Estimates, from a fitted model

For each compound: ML-estimated volume per atom V₀ [Å^3]; ML-estimated enthalpy of formation [eV/atom]; ML-estimated total thermal conductivity [W/(m K)]; ML-estimated Young's modulus [GPa]
Sr5Fe3BrO9 is 14.91 -2.59 3.5 117
ErCdPSnSb2 is 27.5 -0.49 1.2 65
Zn10Si3O14F4 is 11.69 -2.40 3.8 116
Sr0.2Ba0.8 is 61.3 -0.03 10 13.7
Na2CoP2H6O8 (space group C2/m) is 10.20 -1.62 1.8 55
TmMg4Pb is 24.5 -0.27 14 67
CaEr2Te4 (space group Pnma) is 32.8 -1.62 1.2 53
Ti0.82Nb0.18O2 (space group P42/mnm) is 10.55 -3.18 3.4 272
Ge3RuC3N2O9 is 16.05 -1.21 4.5 40.0
Li0.05Cs1.95CrF6 is 19.66 -2.98 1.1 21.0
NbBr4F is 29.1 -1.38 0.8 19.0
Nb0.95Zr0.05N2 is 10.32 -0.79 14 390
MgSiRu is 15.07 -0.53 12 184
RbBaInBr6 is 35.9 -1.77 0.52 18.1
Ge2H8AsS6N is 16.26 -0.32 1.1 22.0
H2SnCO3SF3 is 13.47 -1.49 1.1 21.2
HfPt2Br12 is 30.7 -0.76 0.77 18.3
TiSiSb is 17.93 -0.54 31 212
LuFe1.7Ru0.3Si2 is 14.91 -0.63 11 194
TbZrCo2 (space group Pmma) is 17.95 -0.32 15 108
Na2Co3Br8 is 26.9 -1.03 1.0 18.1
Al(SeO4)F (space group C2/c) is 11.82 -2.03 4.7 123
Re6NO is 12.70 -0.24 28 430
CsIn3Se5 is 31.9 -0.85 0.73 28.9
Li3YNi3P6O21 is 11.17 -2.51 3.1 122
PtNd2Si2 is 21.6 -1.06 9 132
BaZn3Se4 is 25.2 -1.21 1.2 63
In2P2H4C2O9F2 is 11.86 -1.74 1.9 42.7
Cu3Ge5P6 is 18.32 -0.14 5.8 124
RbCN7 is 15.02 0.28 1.9 22.5
Tb2ZrSeO4 is 15.09 -3.54 2.5 163
La2Sb8Rh is 27.3 -0.67 6.8 90